Estimated by a model fitted to DFT

- bixbyite In2O3 in Ia-3, no. 206, Si–Hf defect pair (Si(O)–Hf(In)): surrogate DFT-HSE06 (remark: shallow levels aren't counted) transition level above valence band (+3/+1) 1.75 eV
- cubic diamond (C), F–O defect pair (F(i)–O(C)): ML-DFT-HSE06 binding energy (positive if they attract) (O_C(+1) + F_i(-1) → O_C–F_i(0)) 3.76 eV
- corundum (Al2O3), F–B defect pair (F(O)–B(Al)): surrogate DFT-HSE06 binding energy (positive if they attract) (B_Al(-2) + F_O(+1) → B_Al–F_O(-1)) 2.13 eV
- 4H-SiC, Co–S defect pair (Co(i)–S(C)): ML-predicted DFT-HSE06 binding energy (positive if they attract) (S_C(0) + Co_i(0) → S_C–Co_i(0)) 0.91 eV
- wurtzite ZnO in P63mc, no. 186, Be–In defect pair (Be(i)–In(Zn)): ML-DFT-HSE06 binding energy (positive if they attract) (In_Zn(+1) + Be_i(+2) + 2 e⁻ → In_Zn–Be_i(+1)) -0.57 eV
- cubic BAs, defect pair of a vanadium interstitial defect and Be replacing B: estimated DFT-HSE06 binding energy (positive if they attract) (Be_B(-1) + vanadium_i(+1) → Be_B–vanadium_i(0)) 0.87 eV
- zinc-blende GaAs in F-43m, no. 216, Br interstitial migration, q = +3: ML-DFT-r2SCAN migration barrier 1.59 eV
- zinc-blende ZnSe in F-43m, no. 216, diffusion of the Zr(Zn)-Va(Zn) complex, q = -2: ML-predicted DFT-HSE06 migration barrier 1.73 eV
- InGaZnO4 in P2/m, Hf on Ga's site next to Sc on Zn's site, an ordered alloy: ML-DFT-HSE06 binding energy (positive if they attract) (Fermi level at the valence band's top) -0.15 eV
- β-Ga2O3 in C2/m, Si on Ga's site next to interstitial Li: ML-DFT-HSE06 binding energy (positive if they attract) (Si_Ga(+1) + Li_i(+1) → Si_Ga–Li_i(+2)) -0.36 eV
- monoclinic HfO2 in P21/c, no. 14, O–Cu defect pair (O(i)–Cu(i)): ML-estimated DFT-HSE06 (remark: shallow levels aren't counted) transition level above valence band (0/-1) 2.96 eV
- tetragonal SrTiO3 in I4/mcm, no. 140, Re interstitial migration, q = +2: ML-estimated DFT-r2SCAN migration barrier 2.01 eV
- wurtzite AlN in P63mc, no. 186, In–As defect pair (In(Al)–As(N)): ML-estimated DFT-HSE06 (remark: shallow levels aren't counted) transition level below conduction band (+2/+1) 4.8 eV
- hexagonal La2O3, H–Ga defect pair (H(i)–Ga(O)): surrogate DFT-HSE06 binding energy (positive if they attract) (Ga_O(-2) + H_i(-1) → Ga_O–H_i(-3)) 0.23 eV
- MgO in Fm-3m, no. 225, Ga–C defect pair (Ga(Mg)–C(Mg)): surrogate DFT-HSE06 binding energy (positive if they attract) (C_Mg(-1) + Ga_Mg(-1) → C_Mg–Ga_Mg(-2)) 2.5 eV
- rutile SnO2 in P42/mnm, no. 136, W interstitial migration, q = +2: ML-predicted DFT-r2SCAN migration barrier 1.45 eV
- anatase TiO2 in I41/amd, no. 141, diffusion of the P(O)-Va(O) complex, q = -1: estimated DFT-r2SCAN migration barrier 2.76 eV
- HfSiO4 in I41/amd, no. 141, Sc–Be defect pair (Sc(Hf)–Be(Si)): ML-predicted DFT-HSE06 binding energy (positive if they attract) (between neutral defects) 0.92 eV
- wurtzite BeO in P63mc, no. 186, Na–Nb defect pair (Na(i)–Nb(Be)): ML-DFT-HSE06 binding energy (positive if they attract) (Nb_Be(-2) + Na_i(-1) → Nb_Be–Na_i(-3)) 1.98 eV
- zinc-blende AlAs, Zr–Na defect pair (Zr(Al)–Na(Al)): surrogate DFT-HSE06 binding energy (positive if they attract) (between neutral defects) 1.82 eV
- Si2N2O in Cmc21, Zn migration by the interstitial mechanism, orthorhombic, charge +1: estimated DFT-HSE06 migration barrier 0.43 eV
- 2H-WSe2 in P63/mmc, no. 194, vacancy–Br defect pair (Va(W)–Br(Se)): ML-predicted DFT-HSE06 (remark: shallow levels aren't counted) transition level above valence band (-1/-2) 1.05 eV
- zinc-blende Si0.5Ge0.5 in F-43m, no. 216, Li–vacancy defect pair (Li(i)–Va(Si)), an ordered alloy: surrogate DFT-HSE06 binding energy (positive if they attract) (v_Si(0) + Li_i(+1) → v_Si–Li_i(+1)) 0.46 eV
- orthorhombic NiSi in Pnma, no. 62, diffusion of the Ag(Ni)-Va(Ni) complex: ML-estimated DFT-r2SCAN migration barrier 2.46 eV